Values estimated by a neural network for materials that may not exist (not first-principles results):

Formula & Symmetry & Theory & V-number \\
\hline
As16H12Br2I4O & Fdd2 & ML-r2SCAN+rVV10 shifted to the HSE06 gap & 7 \\
LiEuMo2O8 & I-4 & ML-r2SCAN shifted to the HSE06 gap & 19 \\
Li(H2)(OH) & Pmc21 & ML-r2SCAN+rVV10 shifted to the HSE06 gap & 54 \\
Ra2Ti2NbAl5O16 & R-3m & ML-r2SCAN shifted to the HSE06 gap & 37 \\
CsRbSiSe2S & C2/m & ML-r2SCAN+rVV10 shifted to the HSE06 gap & 20 \\
Na3Y(GdO3)2 & P21/c & ML-r2SCAN shifted to the HSE06 gap & 41 \\
C2H3InN4S & P21/c & ML-r2SCAN+rVV10 shifted to the HSE06 gap & 23 \\
TlGa4FeO9 & R-3 & ML-r2SCAN+U shifted to the HSE06 gap & 20 \\
Cu2Sn3Bi2Br12O41 & P1 & ML-r2SCAN+rVV10 shifted to the HSE06 gap & 18 \\
Cs3CoPbI7 & P-1 & ML-r2SCAN+rVV10 shifted to the HSE06 gap & 11 \\
ordered Rb0.5Na0.5HgBr3 & R-3 & ML-r2SCAN+rVV10 shifted to the HSE06 gap & 17 \\
Hg3SnSe2F6 & P-3m1 & ML-r2SCAN+rVV10 shifted to the HSE06 gap & 21 \\
KY(SeO3)Cl2 & P-1 & ML-r2SCAN shifted to the HSE06 gap & 43 \\
BaLaNbO5 & P4/nmm & ML-r2SCAN shifted to the HSE06 gap & 33 \\
ordered Zr7.5Ti2.5H15N3O8 & P-1 & ML-r2SCAN+rVV10 shifted to the HSE06 gap & 12 \\
K3CeCl6 & C2/m & ML-r2SCAN+rVV10 shifted to the HSE06 gap & 61 \\